A fitted model's guesses for known or invented materials (not first-principles results).

[ML-HSE06] (010) wurtzstannite Cu2ZnSnS4 surface, from the bulk band edges: ionisation energy = 5.63 eV
[ML-HSE06+SOC] In0.125Al0.8125Ga0.0625As0.1875P0.8125/aluminum arsenide, (110) orientation, at the in-plane lattice constant of GaAs (remark: this method failed a lab check): barrier height for electrons going from In0.125Al0.8125Ga0.0625As0.1875P0.8125 to AlAs = 0.11 eV
[ML-r²SCAN with hybrid band edges] amorphous Nb0.8B0.2O2.3 on 4H-SiC (remark: a learned potential made the glass; this method failed a lab check): ΔEc (Nb0.8B0.2O2.3 minus 4H-SiC) = -0.10 eV
[ML-PBEsol] Cr2 Mn2 Sc2 Si5 (space group Ibam, No. 72): modulus of elasticity in shear = 105 GPa
[ML-r²SCAN+D4] Y8PSe4S3 (space group R-3m): formation energy per atom = -2.17 eV/atom
[ML-r²SCAN+rVV10] rhodium(111)/monolayer molybdenum diselenide junction: unrelaxed interfacial cleavage energy = 1.45 J m-2
[ML-r2SCAN] Ac1 La1 O32 Sr29 (space group P1, No. 1) (remark: without LO-TO splitting): highest Γ-point phonon frequency = 461 1/cm
[ML-HSE06] C5H10CuO6 (space group P2_1, No. 4): formation energy per atom = -0.67 eV/atom